Predictions of a model fitted to DFT for known or invented materials:

| formula | symmetry | theory | result |
|---|---|---|---|
| Fe3Ni3Pd | P-3m1 | ML-r2SCAN, quasi-harmonic to first order | average linear CTE at 300 K (r2SCAN) 12 ppm/K |
| PtSiP | Pbca | ML-r²SCAN | orientation-averaged linear expansion coefficient α(300 K) 6 ppm/K |